Machine-learning estimates for possibly hypothetical materials (not first-principles results).

When C9H10AgClN6O4 (space group P-1) is calculated with ML-r²SCAN, the shear modulus μ is 6.4 GPa.
When LaRh$_{2}$Al$_{10}$ intermetallic (space group Cmcm, orthorhombic) is calculated with ML-r²SCAN, the shear modulus μ is 75 GPa.
We ran ML-r²SCAN+rVV10 on IrSbS$_{4}$ (space group C2/m, monoclinic) and found that its shear modulus μ is 31.0 GPa.
We ran ML-r²SCAN on Sc$_{4}$ReAu$_{2}$ intermetallic (space group Cm, monoclinic) and found that its shear modulus μ is 37.5 GPa.
We ran ML-r²SCAN on ruthenium telluride (Ru$_{3}$Te$_{2}$) (space group P4/mmm, tetragonal) and found that its shear modulus μ is 34.8 GPa.
When bismuth beryllium oxide (Bi$_{2}$BeO$_{4}$) (space group P$\bar{1}$, triclinic) is calculated with ML-r²SCAN+rVV10, the shear modulus μ is 33.8 GPa.
We ran ML-r²SCAN on Sc4Ge3 (space group I-43d) and found that its shear modulus μ is 57 GPa.
When C16H36Ag2Hf4O5 (space group C2) is calculated with ML-r²SCAN+rVV10, the shear modulus μ is 6.9 GPa.
We ran ML-r²SCAN+rVV10 on rubidium scandium titanium selenide (Rb$_{3}$Sc$_{3}$TiSe$_{8}$) (space group R$\bar{3}$m, rhombohedral) and found that its shear modulus μ is 24.3 GPa.
When PdTl2As (space group R3m) is calculated with ML-r²SCAN+rVV10, the shear modulus μ is 10.5 GPa.
When RbTaOBr2Cl2 (space group P1) is calculated with ML-r²SCAN+rVV10, the shear modulus μ is 10.7 GPa.
When CaMnRuTe4 (space group Pmc21) is calculated with ML-r²SCAN+U, the shear modulus μ is 20.4 GPa.
We ran ML-r²SCAN on magnesium zinc indium sulfide (Mg$_{3}$ZnIn$_{8}$S$_{16}$) (space group P2/m, monoclinic) and found that its shear modulus μ is 31.2 GPa.
We ran ML-r²SCAN+rVV10 on SrYMgTaO6 (space group P-1) and found that its shear modulus μ is 88 GPa.
We ran ML-r²SCAN on magnesium iron copper silicide (Mg$_{2}$FeCu$_{15}$Si$_{6}$) (space group I4$_{1}$/amd, tetragonal) and found that its shear modulus μ is 57 GPa.
We ran ML-r²SCAN+rVV10 on Tl$_{8}$Ti$_{7}$HfTm$_{8}$Se$_{32}$ (space group Fm$\bar{3}$m, cubic) and found that its shear modulus μ is 21.8 GPa.